Estimates for ideal, clean interfaces

formula & theory & remark & W$_{sep}$ [J/m^2] \\
\hline
P6$_3$/mmc Re (10$\bar{1}$1) on top of Fm$\bar{3}$m K$_2$Te (111) & ML-r2SCAN+rVV10 & this method failed a lab check: work of separation & 0.85 \\
Pm$\bar{3}$m NiAl (110) on top of Pn$\bar{3}$m SiC$_2$N$_4$ (110) & ML-r2SCAN+rVV10 & this method failed a lab check: work of separation & 0.53 \\
Fm$\bar{3}$m NbC (100) on top of I$\bar{4}$2d SiO$_2$ (110) & ML-r2SCAN+rVV10 & this method failed a lab check: work of separation & 1.3 \\
Pm$\bar{3}$m RuAl (110) on top of I$\bar{4}$2m Cu$_2$ZnSiTe$_4$ (110) & ML-r2SCAN+rVV10 & this method failed a lab check: work of separation & 1.35 \\
P6$_3$/mcm Zr$_5$Al$_3$C (0001) on top of R3m MoS$_2$ (0001) & ML-r2SCAN+rVV10 & this method failed a lab check: work of separation & 1.37 \\
I4/mcm Mo5Si3(110) on I4/mcm CuAl2(110) & ML-r2SCAN+rVV10 & - & 3.31 \\
P6$_3$/mmc Zr$_2$InN (10$\bar{1}$0) on top of Pnma SrZrO$_3$ (001) & ML-r2SCAN+rVV10 & this method failed a lab check: work of separation & 1.05 \\
Pm$\bar{3}$m NbRh$_3$ (110) on top of Fm$\bar{3}$m Ir (111) & ML-r2SCAN+rVV10 & - & 4.88 \\
P4$_1$2$_1$2 TeO$_2$ (100) on top of I$\bar{4}$2d CuBSe$_2$ (110) & ML-r2SCAN+rVV10 & - & 0.36 \\
Pm-3n Nb3Sn(110) on Cc Cu2GeS3(010) & ML-r2SCAN+rVV10 & this method failed a lab check: work of separation & 3.74 \\
Ccce AuSn$_4$ (001) on top of F$\bar{4}$3m BAs (111)B & ML-r2SCAN+rVV10 & this method failed a lab check: work of separation & 1.45 \\
Pm$\bar{3}$m YAg (100) on top of P4$_1$32 Ta$_3$Al$_2$C (100) & ML-r2SCAN+rVV10 & - & 3.59 \\
Pm$\bar{3}$m AuZn (110) on top of Cmc2$_1$ Si$_2$N$_2$O (010) & ML-r2SCAN+rVV10 & this method failed a lab check: work of separation & 1.51 \\
R3m NiS (10$\bar{1}$1) on top of Pm$\bar{3}$m NbIr$_3$ (110) & ML-r2SCAN+rVV10 & - & 3.02 \\
P$\bar{6}$m2 WN (10$\bar{1}$0) on top of R$\bar{3}$m NaLuS$_2$ (0001) & ML-r2SCAN+rVV10 & this method failed a lab check: work of separation & 0.51 \\
Fm$\bar{3}$m Fe$_3$Al (110) on top of P6$_3$/mmc InGaO$_3$ (11$\bar{2}$0) & ML-r2SCAN+rVV10 & this method failed a lab check: work of separation & 2.38 \\
Fd$\bar{3}$m HfMo$_2$ (111) on top of Fm$\bar{3}$m LaMg$_3$ (111) & ML-r2SCAN+rVV10 & - & 3.68 \\
Fm$\bar{3}$m K$_2$SiF$_6$ (110) on top of R$\bar{3}$m Ba$_3$As$_2$O$_8$ (01$\bar{1}$2) & ML-r2SCAN+rVV10 & - & 0.78 \\
C2/m Sc$_2$Si$_2$O$_7$ (110) on top of P$\bar{6}$2m NaO (0001) & ML-r2SCAN+rVV10 & - & 0.9 \\
C2/m CuAl (001) on top of P4/nmm SrHBr (001) & ML-r2SCAN+rVV10 & this method failed a lab check: work of separation & 0.41 \\
Fd$\bar{3}$m LaRh$_2$ (110) on top of R$\bar{3}$m PtCoO$_2$ (0001) & ML-r2SCAN+rVV10 & - & 4.83 \\
Fm-3m Al(100) on Pnma PtGe(011) & ML-r2SCAN+rVV10 & - & 2.19 \\
I4$_1$/amd Sn (110) on top of Fm$\bar{3}$m LaSe (100) & ML-r2SCAN+rVV10 & - & 1.25 \\
P2$_1$/m Nb$_2$Se$_3$ (10$\bar{1}$) on top of I4/mmm In (001) & ML-r2SCAN+rVV10 & - & 0.61 \\
P4$_2$/n Nb$_3$Si (110) on top of P6$_3$/mmc Ti (0001) & ML-r2SCAN+rVV10 & - & 4.42 \\
P6/mmm AlB$_2$ (10$\bar{1}$2) on top of I4$_1$/amd GdVO$_4$ (110) & ML-r2SCAN+rVV10 & this method failed a lab check: work of separation & 1.27 \\
Pm$\bar{3}$m YAg (110) on top of Im$\bar{3}$m Mo (110) & ML-r2SCAN+rVV10 & - & 3.17 \\
Fm-3m ScB12(111) on P21 Te2O5(001) & ML-r2SCAN+rVV10 & this method failed a lab check: work of separation & 3.19 \\
Pnma SrSnO$_3$ (010) on top of P$\bar{4}$3m Cu$_3$TaSe$_4$ (100) & ML-r2SCAN+rVV10 & - & 0.95 \\
P-3m1 PtSe2(0001) on P63/mmc GaSe(0001) & ML-r2SCAN+rVV10 & this method failed a lab check: work of separation & 0.33 \\
P4$_2$/ncm AuBr (001) on top of Fm$\bar{3}$m PbS (111) & ML-r2SCAN+rVV10 & - & 0.21 \\
P2$_1$3 RhSi (110) on top of Pm$\bar{3}$m ErMg (110) & ML-r2SCAN+rVV10 & - & 3.18 \\